Task: estimate the ML-r²SCAN with HSE06's shift result for melt-quenched amorphous S-In (14 at.% In, balance S) (remark: a learned potential made the glass; this method failed a lab check).
Answer: predicted Tauc gap 2.00 eV

Task: estimate the ML-r²SCAN with HSE06's shift result for amorphous Si57Zr34B9 oxynitride with 50% N (remark: a learned potential made the glass; this method failed a lab check).
Answer: predicted Tauc gap 3.66 eV

Task: estimate the ML-r²SCAN with HSE06's shift result for melt-quenched amorphous Se-Sb (35 at.% Sb, balance Se) (remark: a learned potential made the glass; this method failed a lab check).
Answer: predicted Tauc gap 1.30 eV

Task: estimate the ML-r²SCAN with HSE06's shift result for amorphous Hf63H28Zr9 oxide (remark: a learned potential made the glass; this method failed a lab check).
Answer: predicted Tauc gap 5.30 eV